These calculated values have been blurred a little, so none is exact.

The approximate r2SCAN result for the lowest energy found at a separation of 3.85 Å relative to the nearest-neighbor pair (charge state 0) of a nearest-neighbor In(Si)–N(Si) pair in elemental silicon is about 1.3 eV.
With the approximate r2SCAN functional, the lowest energy found at a separation of 4.92 Å relative to the nearest-neighbor pair (charge state -2) for a nearest-neighbor C(O)–Zr(Hf) pair in m-hafnium dioxide works out to about 0.22 eV.
Question: For Al on Si's site next to Se on Si's site in diamond cubic Si (Fd-3m), what is the lowest energy found at a separation of 5.45 Å relative to the nearest-neighbor pair (charge state +1) in approximate r2SCAN? Answer: about 1.0 eV.
At the approximate r2SCAN level, the lowest energy found at a separation of 3.35 Å relative to the nearest-neighbor pair (charge state +3) for Sb on Ge's site next to a vacancy of O in rutile GeO2 (P42/mnm) is -0.89 eV.
Note on Bi on Si's site next to Ga on Si's site in diamond cubic Si (Fd-3m): lowest energy found at a separation of 3.85 Å relative to the nearest-neighbor pair (charge state 0) with approximate r2SCAN is about 0.16 eV.
For a nearest-neighbor Cl(O)–Ga(Al) pair in α-aluminium oxide (R-3c), approximate r2SCAN gives the lowest energy found at a separation of 4.16 Å relative to the nearest-neighbor pair (charge state +1) as about 0.10 eV.
Within the approximate r2SCAN approximation, the lowest energy found at a separation of 3.88 Å relative to the nearest-neighbor pair (charge state -2) for a nearest-neighbor C(O)–Hf(Zr) pair in m-zirconium oxide takes the value 0.0 eV.
Turning to a nearest-neighbor O(N)–Sn(Ga) pair in gallium mononitride, the approximate r2SCAN lowest energy found at a separation of 3.23 Å relative to the nearest-neighbor pair (charge state +2) amounts to about -0.10 eV.
Here the lowest energy found at a separation of 4.28 Å relative to the nearest-neighbor pair (charge state +4) for a nearest-neighbor F(O)–Mo(In) pair in cubic indium sesquioxide is given by approximate r2SCAN as -0.4 eV.
This section concerns Ga on In's site next to Mo on In's site in bixbyite In2O3 (Ia-3), whose lowest energy found at a separation of 5.08 Å relative to the nearest-neighbor pair (charge state +3) in approximate r2SCAN is about 0.59 eV.
This section concerns a nearest-neighbor Bi(Si)–P(Si) pair in elemental silicon, whose lowest energy found at a separation of 3.85 Å relative to the nearest-neighbor pair (charge state +2) in approximate r2SCAN is -0.01 eV.
The lowest energy found at a separation of 3.22 Å relative to the nearest-neighbor pair (charge state +3) obtained with approximate r2SCAN for a nearest-neighbor Hf(Al)–V(O) pair in alpha-aluminium oxide is -0.33 eV.
In the case of a nearest-neighbor Ag(Zn)–Si(Zn) pair in zinc monoxide, the lowest energy found at a separation of 4.56 Å relative to the nearest-neighbor pair (charge state +1) from approximate r2SCAN is about 0.41 eV.
The lowest energy found at a separation of 3.74 Å relative to the nearest-neighbor pair (charge state +1) that approximate r2SCAN assigns to a nearest-neighbor F(O)–Ti(Hf) pair in ordered Hf0.5Zr0.5O2 (Pc, alloy in an ordered configuration) is about 0.06 eV.
Approximate r2SCAN lowest energy found at a separation of 4.57 Å relative to the nearest-neighbor pair (charge state 0) for a nearest-neighbor Mg(Zn)–S(O) pair in zinc monoxide: -0.52 eV.
